Surrogate-model predictions

A complex of a niobium-for-silicon substitution and a silicon vacancy defect (NbSi–VSi) in 4H-silicon carbide was studied in surrogate HSE06, where its E<sub>b</sub> (energy released on pairing) for Nb<sub>Si</sub>′ + Vac<sub>Si</sub>′′ → (Nb<sub>Si</sub>-Vac<sub>Si</sub>)′′′ equals 1.37 eV. A complex of a fluorine interstitial and a lithium interstitial (F<sub>i</sub>–Li<sub>i</sub>) in monoclinic gallium oxide was studied in ML-predicted HSE06 (remark: shallow levels aren't counted), where its transition level ε(+/0) measured from the VBM equals 0.85 eV. Within ML-estimated r2SCAN, vacancy-assisted diffusion of substitutional germanium on cadmium sites in zinc-blende cadmium telluride (charge state -2) is found to have a migration barrier of 1.45 eV. Within ML-predicted HSE06, a complex of a rhenium-for-hafnium substitution and a tellurium-for-oxygen substitution (ReHf–TeO) in monoclinic hafnium oxide (remark: shallow levels aren't counted) is found to have a transition level ε(2+/+) measured from the VBM of 2.56 eV. A complex of a chromium interstitial and a lithium interstitial (Cr<sub>i</sub>–Li<sub>i</sub>) in α-alumina was studied in surrogate HSE06 (remark: shallow levels aren't counted), where its transition level ε(4+/3+) measured from the VBM equals 1.29 eV. A complex of arsenic on the gallium site and an arsenic vacancy defect (AsGa–VAs) in zinc-blende gallium arsenide was studied in ML-predicted HSE06 (remark: shallow levels aren't counted), where its transition level ε(2+/+) measured from the VBM equals 0.16 eV. Within ML-estimated HSE06, a complex of a phosphorus-for-gallium substitution and a silicon-for-gallium substitution (PGa–SiGa) in hexagonal gallium nitride is found to have an E<sub>b</sub> (energy released on pairing) for P<sub>Ga</sub><sup>••</sup> + Si<sub>Ga</sub><sup>•</sup> → (P<sub>Ga</sub>-Si<sub>Ga</sub>)<sup>•••</sup> of -0.94 eV. A complex of a gallium-for-oxygen substitution and a phosphorus-for-zirconium substitution (GaO–PZr) in m-zirconia was studied in ML-estimated HSE06, where its E<sub>b</sub> (energy released on pairing) for Fermi level in the middle of the gap equals 1.94 eV. A complex of a carbon-for-oxygen substitution and a chromium interstitial (C<sub>O</sub>–Cr<sub>i</sub>) in alpha-quartz silica was studied in ML-estimated HSE06 (remark: shallow levels aren't counted), where its transition level ε(+/0) measured from the VBM equals 3.92 eV. Within ML-predicted HSE06, La on Zr's site next to Sc on Hf's site in HfZrO4 (space group Pc) (an ordered alloy) is found to have an E<sub>b</sub> (energy released on pairing) for neutral pair from neutral constituents of 0.98 eV. Within ML-predicted HSE06, a complex of a germanium-for-lanthanum substitution and a manganese interstitial (Ge<sub>La</sub>–Mn<sub>i</sub>) in A-lanthanum oxide is found to have an E<sub>b</sub> (energy released on pairing) for Ge<sub>La</sub><sup>•</sup> + Mn<sub>i</sub><sup>•</sup> → (Ge<sub>La</sub>-Mn<sub>i</sub>)<sup>••</sup> of 0.99 eV. Se on Sb's site next to Te on Sb's site in zinc-blende GaSb (space group F-43m) was studied in ML-predicted HSE06, where its E<sub>b</sub> (energy released on pairing) for Se<sub>Sb</sub><sup>•</sup> + Te<sub>Sb</sub><sup>•</sup> + 2 e⁻ → (Se<sub>Sb</sub>-Te<sub>Sb</sub>)<sup>×</sup> equals 0.05 eV. Br migration by the vacancy mechanism in Ni (space group Fm-3m) (fcc, on Ni's site, paired with a vacancy of Ni) was studied in ML-predicted r2SCAN, where its migration barrier equals 1.25 eV. Within surrogate HSE06, vacancy-assisted diffusion of substitutional bromine on nitrogen sites in β-silicon nitride (charge state +3) is found to have a migration barrier of 4.77 eV. Within estimated HSE06, a complex of a beryllium-for-silicon substitution and a strontium-for-hafnium substitution (BeSi–SrHf) in HfSiO<sub>4</sub> (hafnium silicate) (space group I4<sub>1</sub>/amd) (remark: shallow levels aren't counted) is found to have a transition level ε(+/0) measured from the VBM of 0.47 eV. P on Y's site next to Se on O's site in cubic Y2O3 (space group Ia-3) was studied in ML-HSE06, where its E<sub>b</sub> (energy released on pairing) for P<sub>Y</sub>′′ + Se<sub>O</sub><sup>×</sup> → (P<sub>Y</sub>-Se<sub>O</sub>)′′ equals 1.5 eV. Within estimated HSE06, Sn on Zn's site next to interstitial H in zinc-blende ZnSe (space group F-43m) is found to have an E<sub>b</sub> (energy released on pairing) for Sn<sub>Zn</sub><sup>×</sup> + H<sub>i</sub><sup>•</sup> → (Sn<sub>Zn</sub>-H<sub>i</sub>)<sup>•</sup> of 1.29 eV. A complex of aluminum at a substitutional site and gold at a substitutional site (AlSi–AuSi) in silicon-I was studied in surrogate HSE06 (remark: shallow levels aren't counted), where its transition level ε(−/2−) measured from the VBM equals 1.09 eV. Within ML-predicted HSE06, a complex of an indium-for-aluminum substitution and an aluminum vacancy defect (InAl–VAl) in wurtzite aluminum nitride is found to have an E<sub>b</sub> (energy released on pairing) for In<sub>Al</sub><sup>×</sup> + Vac<sub>Al</sub>′ → (In<sub>Al</sub>-Vac<sub>Al</sub>)′ of 0.19 eV. Y on B's site next to interstitial Cu in BN (space group F-43m) was studied in surrogate HSE06, where its E<sub>b</sub> (energy released on pairing) for Fermi level at the valence band maximum equals 0.42 eV. Within ML-estimated HSE06, a complex of a zinc vacancy defect and a fluorine interstitial (Vac<sub>Zn</sub>–F<sub>i</sub>) in wurtzite zinc oxide (space group P6<sub>3</sub>mc) is found to have an E<sub>b</sub> (energy released on pairing) for Fermi level in the middle of the gap of 1.06 eV. Within ML-HSE06, C on O's site next to interstitial Cu in ceria (CeO2) (space group Fm-3m) (remark: shallow levels aren't counted) is found to have a transition level ε(3+/+) measured from the VBM of 2.16 eV. A complex of a fluorine-for-phosphorus substitution and a tellurium-for-phosphorus substitution (FP–TeP) in zinc-blende gallium phosphide was studied in estimated HSE06, where its E<sub>b</sub> (energy released on pairing) for Fermi level in the middle of the gap equals 0.67 eV. Within surrogate HSE06, C<sub>i</sub> diffusion in zinc-blende indium phosphide (charge state +4) is found to have a migration barrier of 1.78 eV.